Estimates for ideal, clean interfaces

Zn (0001)/ζ-Fe2N-structured Mo₂C (101) stack by ML-r2SCAN+rVV10 (remark: this method has passed no lab check, and failed one on pairs that react) → work of separation W_sep 2.67 J m⁻²
tetragonal CuAlTe₂ (110) with a cubic PdAs₂ (110) overlayer by ML-r2SCAN+rVV10 (remark: this method failed a lab check: work of separation) → work of separation W_sep 1.15 J m⁻²
P6/mmm AlB2(0001) on Pbam Ru5Si3(010) by ML-r2SCAN+rVV10 → work of separation W_sep 4.26 J m⁻²
tetragonal RbAlF₄ (111) with a TiSi₂ (010) (Cmcm) overlayer by ML-r2SCAN+rVV10 (remark: this method failed a lab check: work of separation) → work of separation W_sep 0.99 J m⁻²
P-31m Li2ZrF6(10-11) on C2/c Y2SiO5(20-1) by ML-r2SCAN+rVV10 → work of separation W_sep 1.28 J m⁻²
cubic InSb (110) with a tetragonal CdZnTe₂ (112) [zincblende (110)] overlayer by ML-r2SCAN+rVV10 → work of separation W_sep 0.91 J m⁻²
P63/mmc Ti(10-11) on Pm-3m TbMg(100) by ML-r2SCAN+rVV10 → work of separation W_sep 2.8 J m⁻²
Fm-3m Au(110) on Fm-3m ZrB12(110) by ML-r2SCAN+rVV10 → work of separation W_sep 3.15 J m⁻²
Pm-3m TiIr3(110) on P4mm BaTiO3(100) by ML-r2SCAN+rVV10 (remark: this method failed a lab check: work of separation) → work of separation W_sep 2.25 J m⁻²
P-6m2 NbN(10-11) on Cmcm Ta3N5(110) by ML-r2SCAN+rVV10 (remark: this method failed a lab check: work of separation) → work of separation W_sep 2.86 J m⁻²
I4/mmm Mn2Au(001) on Pm-3m VRh3(100) by ML-r2SCAN+rVV10 → work of separation W_sep 4.22 J m⁻²
Ga (010)/B-terminated aluminium diboride-structured TiB₂ (0001) stack by ML-r2SCAN+rVV10 (remark: this method has passed no lab check, and failed one on pairs that react) → work of separation W_sep 3.02 J m⁻²